# Approximate values from a learned model

ML-r2SCAN predicts that LaTeNb2O7Cl (P4/mmm) has an effective mass of electrons of 0.87 m_e.
ML-r2SCAN gives FrK2F3 (P-3m1) an effective mass of electrons of 0.46 m_e.
ML-r2SCAN gives francium chromium hydride (Fr2CrH4) (P42/mnm) an effective mass of electrons of 1.27 m_e.
ML-r2SCAN+rVV10 predicts that C14H12ClNO2 (P-1) has an effective mass of electrons of 7.1 m_e.
ML-HSE06 with spin-orbit coupling where it matters, over all directions predicts that La4SbO4I (P-1) has an effective mass of electrons of 1.41 m_e.
ML-r2SCAN+rVV10 predicts that K3Y2InSe3S3 (P-1) has an effective mass of electrons of 0.63 m_e.
ML-r2SCAN predicts that Hf2La3O4N3 (Imm2) has an effective mass of electrons of 0.73 m_e.
ML-r2SCAN+rVV10 gives GaInTeO6 (P42nm) an effective mass of electrons of 0.241 m_e.
ML-r2SCAN+rVV10 predicts that sodium thallium ruthenium chloride (Na2TlRuCl9) (P-1) has an effective mass of electrons of 12.6 m_e.
ML-r2SCAN+rVV10 gives potassium barium lithium sulfide (K9Ba2Li3S10) (P1) an effective mass of electrons of 1.17 m_e.
ML-r2SCAN gives Rb2LiMn4AgO16 (P-3m1) an effective mass of electrons of 6.6 m_e.
ML-r2SCAN+rVV10 predicts that ZnInAlS4 (R3m) has an effective mass of electrons of 0.271 m_e.
ML-r2SCAN+U predicts that CeBaO2Br (Cmc21) has an effective mass of electrons of 0.65 m_e.
ML-r2SCAN+rVV10 predicts that Li2CsSbS4 (I-42m) has an effective mass of electrons of 0.84 m_e.
ML-r2SCAN+rVV10 predicts that potassium barium zinc arsenide (K2BaZnAs2) (Cc) has an effective mass of electrons of 0.206 m_e.
ML-r2SCAN predicts that K3Rb2IO6 (C2/m) has an effective mass of electrons of 0.52 m_e.
ML-r2SCAN+rVV10 predicts that C16H12F3NO3 (P-1) has an effective mass of electrons of 8.9 m_e.
ML-r2SCAN predicts that Rh3Ga11Li5NO23 (Fm-3) has an effective mass of electrons of 3.2 m_e.
ML-r2SCAN+rVV10 gives strontium calcium iodide (SrCa5I12) (C2/m) an effective mass of electrons of 0.83 m_e.
ML-r2SCAN+U+rVV10 predicts that MoNaH2Cl8 (P-1) has an effective mass of electrons of 4.2 m_e.
ML-r2SCAN+U predicts that Ni3Fe4As6O24 (P-1) has an effective mass of electrons of 26.5 m_e.
ML-r2SCAN gives ThSiPO2N3 (P21/c) an effective mass of electrons of 5.4 m_e.
ML-r2SCAN predicts that strontium hexafluorotitanate (SrTiF6) (R-3) has an effective mass of electrons of 22.8 m_e.
ML-r2SCAN+rVV10 gives thallium palladium chloride (Tl2PdCl6) (Fm-3m) an effective mass of electrons of 0.56 m_e.